1. Tm3Ag3Sb4 [I-43d]: ML-r²SCAN (remark: 4f levels left out) estimated energy gap 0.75 eV
2. Hf-Ni-Ir compound Hf₂NiIr₅ [Pbam, orthorhombic]: ML-r²SCAN estimated energy gap 0.00 eV
3. Ni6RuPt5 [Pmmm]: ML-r²SCAN estimated energy gap 0.00 eV
4. ScZrCu6 [Pmm2]: ML-r²SCAN estimated energy gap 0.00 eV